hexagonal Ac₂Ce₃O₉ (P6₃/m) | ML-HSE06 | static relative permittivity 23.5
tetragonal BiH₅ (I4/m) | ML-r²SCAN and r²SCAN+rVV10 | static relative permittivity 12.4
monoclinic Li₂SrMg(PO₄)₂ (C2/c) | ML-r2SCAN | static relative permittivity 9.0
triclinic C₄H₆N₆O₆ (P1̄) | ML-r²SCAN+rVV10 and HSE06 | static relative permittivity 4.45
monoclinic Zn₂Cu₂SiB₄Se₁₁ (Pm) | ML-r²SCAN+rVV10 and HSE06 | static relative permittivity 8.5
monoclinic Na₂Zn₄W₄GeO₁₆F₆ (C2/m) | ML-r²SCANh | static relative permittivity 14.7
orthorhombic Be₁₅TiS₁₆ (Pnma) | ML-r²SCANh | static relative permittivity 7.6
cubic K₂LiAgF₆ (Fm3̄m) | ML-r2SCAN | static relative permittivity 8.8
tetragonal NaBa₄Y₂Ho₈O₁₈IBr₂ (P4₂nm) | ML-r2SCAN | static relative permittivity 16.1
tetragonal manganese cobaltite (P4₁22) | ML-r²SCAN+U and HSE06 | static relative permittivity 11.4
tetragonal Cs₂HgSiTe₄ (I4̄2m) | ML-HSEsol | static relative permittivity 9.2
triclinic Ba₂Cd₂MnF₁₂ (P1̄) | ML-r²SCAN+U and HSE06 | static relative permittivity 9.4
monoclinic Ra₃SrRu₂O₉ (C2/c) | ML-r²SCAN and HSE06 | static relative permittivity 22.3
monoclinic Na₂Cu₂Zr₃S₈ (C2/m) | ML-r²SCAN and r²SCAN+rVV10 | static relative permittivity 22.6
cubic magnesium metaborate (Fd3̄m) | ML-r2SCAN | static relative permittivity 7.8
hexagonal Rb₈SnO₆ (P6₃cm) | ML-r²SCANh | static relative permittivity 7.8
tetragonal MgZn₄O₅ (I4̄m2) | ML-r2SCAN | static relative permittivity 8.2
monoclinic SrFeSbO₅ (C2/c) | ML-r²SCAN+U and HSE06 | static relative permittivity 11.8
tetragonal Li₂FeF₄ (P4₂/mnm) | ML-r²SCAN+U and HSE06 | static relative permittivity 8.0
rhombohedral KSi₃TeAsP₃ (R3̄m) | ML-r²SCAN and r²SCAN+rVV10 | static relative permittivity 10.2
monoclinic Mo₉Cl₄O₂₃F₄ (Pm) | ML-r2SCAN | static relative permittivity 12.8
monoclinic SrLaAl₂AgF₁₂ (C2) | ML-r2SCAN | static relative permittivity 9.3
Ba4MnMoO8 (I41/acd) | ML-r²SCAN+U and HSE06 | static relative permittivity 31.6
triclinic Sm₃AuO₆ (P1̄) | ML-r²SCANh | static relative permittivity 15.2
KBaAs (P-62m) | ML-r²SCAN+rVV10 | static relative permittivity 17.5
rhombohedral SrSc₂HfO₆ (R3) | ML-r2SCAN | static relative permittivity 18.6
orthorhombic Dy₂B₈Sb₂P₂O₂₃ (Imm2) | ML-r2SCAN | static relative permittivity 10.5
triclinic ZrCu₃Se₂F₁₈ (P1̄) | ML-r2SCAN | static relative permittivity 8.1
BaCa6Y3Al2Ag3Te16 (I4/mmm) | ML-r2SCAN | static relative permittivity 16.7
tetragonal Mg₂TeS (I4̄2d) | ML-r²SCAN and r²SCAN+rVV10 | static relative permittivity 7.1
TbGeO3Cl (C2/m) | ML-r²SCAN+U and PBEsol+U | static relative permittivity 10.8
orthorhombic Li₃AgS₂ (Ibam) | ML-r²SCANh | static relative permittivity 8.4